Estimates from a network trained on simulations for known or invented materials (not first-principles results):

R-3m HgIn(01-12) on P-3m1 CaMg2Sb2(0001) was studied in ML-r2SCAN+rVV10 with HSE06 band edges (remark: this method failed a lab check), where its p-type SBH equals 0.3 eV. an orthorhombic TiSi(001) contact on rhombohedral NaNO₃(0001) was studied in ML-r2SCAN+rVV10 with HSE06 band edges (remark: this method failed a lab check), where its p-type SBH equals 4.2 eV. Within ML-r2SCAN+rVV10 with HSE06 band edges, an orthorhombic CrB(010) contact on InSe(0001) (P6₃/mmc) (remark: this method failed a lab check) is found to have a p-type SBH of 0.6 eV. Within ML-r2SCAN+rVV10 with HSE06 band edges, Pnnm CuSe2(010) on Pm-3m ScF3(100) (remark: this method failed a lab check) is found to have a p-type SBH of 6.1 eV. Within ML-r2SCAN+rVV10 with HSE06 band edges, an orthorhombic PtGe₂(110) contact on cubic PbSe(111) (remark: this method failed a lab check) is found to have a p-type SBH of 0.3 eV. a hexagonal Zr(0001) contact on hexagonal PbI₂(0001) [4H polytype] was studied in ML-r2SCAN+rVV10 with HSE06 band edges (remark: this method failed a lab check), where its p-type SBH equals 1.8 eV. a NaCl-type HoS(100) contact on cubic Ag₂O(110) was studied in ML-r2SCAN+rVV10 with HSE06 band edges (remark: this method failed a lab check; 4f levels left out), where its p-type SBH equals 1.2 eV. Within ML-r2SCAN+rVV10 with HSE06 band edges, a trigonal ZrTe₂(0001) contact on monoclinic Y₂Si₂O₇(110) (remark: this method failed a lab check) is found to have a p-type SBH of 2.8 eV. Within ML-r2SCAN+rVV10 with HSE06 band edges, an α-Al(111) contact on tetragonal Ba₂CaWO₆(101) (remark: this method failed a lab check) is found to have a p-type SBH of 3.6 eV. Within ML-r2SCAN+rVV10 with HSE06 band edges, an orthorhombic Nb₃B₄(011) contact on cubic AlP(110) (remark: this method failed a lab check) is found to have a p-type SBH of 1.6 eV. an orthorhombic ZrPtGe(001) contact on orthorhombic Y₃TaO₇(010) was studied in ML-r2SCAN+rVV10 with HSE06 band edges (remark: this method failed a lab check), where its p-type SBH equals 3.4 eV. a cubic FeCo(110) contact on paraelectric BaAl₂O₄(0001) was studied in ML-r2SCAN+rVV10 with HSE06 band edges (remark: this method failed a lab check), where its p-type SBH equals 4.0 eV. Within ML-r2SCAN+rVV10 with HSE06 band edges, a hexagonal Ti(0001) contact on enargite Cu₃AsS₄(110) (remark: this method failed a lab check) is found to have a p-type SBH of 0.5 eV. Within ML-r2SCAN+rVV10 with HSE06 band edges, a hexagonal PtSb(101̄1) contact on trigonal SrZn₂As₂(101̄1), coincidence cell 3 (remark: this method failed a lab check) is found to have a p-type SBH of 0.2 eV. Within ML-r2SCAN+rVV10 with HSE06 band edges, I4/mmm Mn3Ga(001) on R-3m B(10-11) (remark: this method failed a lab check) is found to have a p-type SBH of 0.6 eV. Within ML-r2SCAN+rVV10 with HSE06 band edges, a fcc Pt(110) contact on monoclinic AlGa₃N₄(010) [wurtzite (11-20)] (remark: this method failed a lab check) is found to have a p-type SBH of 1.8 eV. Within ML-r2SCAN+rVV10 with HSE06 band edges, a cubic YH₂(111) contact on tetragonal Ga₂AsP(100) [zincblende (110)] (remark: this method failed a lab check) is found to have a p-type SBH of 0.8 eV. Within ML-r2SCAN+rVV10 with HSE06 band edges, a tetragonal CoPt(100) contact on tetragonal ZnGa₂S₄(100) (remark: this method failed a lab check) is found to have a p-type SBH of 1.6 eV. Within ML-r2SCAN+rVV10 with HSE06 band edges, I41md TaAs(001) on R-3m Bi2Te2Se(0001) (remark: this method failed a lab check) is found to have a p-type SBH of 0.9 eV. an α-Ta(110) contact on tetragonal Bi₂OS₂(001) was studied in ML-r2SCAN+rVV10 with HSE06 band edges (remark: this method failed a lab check), where its p-type SBH equals 1.3 eV. Within ML-r2SCAN+rVV10 with HSE06 band edges, a B2 TiTc(100) contact on tetragonal LaOCl(001), coincidence cell 2 (remark: this method failed a lab check) is found to have a p-type SBH of 4.4 eV. Within ML-r2SCAN+rVV10 with HSE06 band edges, a tetragonal Mo₂B(101) contact on cubic CaS(100), coincidence cell 2 (remark: this method failed a lab check) is found to have a p-type SBH of 2.8 eV. a C15 MgCu₂(111) contact on tetragonal Zr₃GeO₈(001) was studied in ML-r2SCAN+rVV10 with HSE06 band edges (remark: this method failed a lab check), where its p-type SBH equals 4.6 eV. a tetragonal WSi₂(110) contact on tetragonal HfO₂(100) was studied in ML-r2SCAN+rVV10 with HSE06 band edges (remark: this method failed a lab check), where its p-type SBH equals 4.0 eV. a D022 NbGa₃(112) contact on trigonal SrMg₂As₂(0001) was studied in ML-r2SCAN+rVV10 with HSE06 band edges (remark: this method failed a lab check), where its p-type SBH equals 1.1 eV. a trigonal NiTe₂(0001) contact on rhombohedral MgPSe₃(0001) was studied in ML-r2SCAN+rVV10 with HSE06 band edges (remark: this method failed a lab check), where its p-type SBH equals 1.9 eV. Within ML-r2SCAN+rVV10 with HSE06 band edges, Fm-3m HfB12(110) on Pnma CaSnO3(001), fit 2 (remark: this method failed a lab check) is found to have a p-type SBH of 3.9 eV. Within ML-r2SCAN+rVV10 with HSE06 band edges, R-3m Bi(01-12) on P63mc CdS(11-20) (remark: this method failed a lab check) is found to have a p-type SBH of 1.7 eV. a cubic RuAl(110) contact on orthorhombic Cs₂Se₃(110) was studied in ML-r2SCAN+rVV10 with HSE06 band edges (remark: this method failed a lab check), where its p-type SBH equals 0.6 eV. a tetragonal Ta₂B(001) contact on cubic NaF(100) was studied in ML-r2SCAN+rVV10 with HSE06 band edges (remark: this method failed a lab check), where its p-type SBH equals 7.1 eV. a perovskite Ti₃AlN(100) contact on tetragonal Sr₄As₂O(101) was studied in ML-r2SCAN+rVV10 with HSE06 band edges (remark: this method failed a lab check), where its p-type SBH equals 1.5 eV. a cubic FeRh(110) contact on rhombohedral Ge₄As₂Te₇(0001) was studied in ML-r2SCAN+rVV10 with HSE06 band edges (remark: this method failed a lab check), where its p-type SBH equals 0.2 eV.